Machine-learning estimates, not calculations

Q: What does ML-estimated r2SCAN+rVV10 give for tetragonal Ca4P2O(001) on top of orthorhombic LiC(101)?
A: The work of separation per unit area is 0.65 J/m².

Q: What does ML-estimated r2SCAN+rVV10 give for trigonal TiTe2(0001) on top of cubic VRh3(100)?
A: The work of separation per unit area is 1.99 J/m².

Q: What does ML-estimated r2SCAN+rVV10 give for orthorhombic CoB(210) on top of cubic Mo(110)?
A: The work of separation per unit area is 5.22 J/m².

Task: estimate the ML-estimated r2SCAN+rVV10 result for tetragonal Pt3Ge(101) on top of triclinic Mg2V2O7(001) (remark: this method failed a lab check: work of separation).
Answer: work of separation per unit area 0.93 J/m²

Task: estimate the ML-estimated r2SCAN+rVV10 result for cubic Ag2MoO4(110) on top of cubic NaF(100).
Answer: work of separation per unit area 0.42 J/m²

Task: estimate the ML-estimated r2SCAN+rVV10 result for tetragonal Sn(110) on top of orthorhombic TiGe2(001).
Answer: work of separation per unit area 1.54 J/m²

Task: estimate the ML-estimated r2SCAN+rVV10 result for cubic DyH2(111) on top of orthorhombic Nb2B3(010).
Answer: work of separation per unit area 2.49 J/m²

Task: estimate the ML-estimated r2SCAN+rVV10 result for cubic LaCd(110) on top of tetragonal CaHCl(001) (remark: this method failed a lab check: work of separation).
Answer: work of separation per unit area 0.45 J/m²

Task: estimate the ML-estimated r2SCAN+rVV10 result for tetragonal Cu2CdGeTe4(001) on top of cubic CdS(110).
Answer: work of separation per unit area 0.52 J/m²

Task: estimate the ML-estimated r2SCAN+rVV10 result for P63/mmc Ru(0001) on P-3m1 Ac2O3(0001) (remark: this method failed a lab check: work of separation).
Answer: work of separation per unit area 1.67 J/m²

Q: What does ML-estimated r2SCAN+rVV10 give for tetragonal CuAl2(110) on top of cubic Cu2O(110) (remark: this method failed a lab check: work of separation)?
A: The work of separation per unit area is 2.21 J/m².

Q: What does ML-estimated r2SCAN+rVV10 give for the NiSi(011)/Cr(110) interface (remark: this method has passed no lab check, and failed one on pairs that react)?
A: The interface separation energy is 3.79 J/m².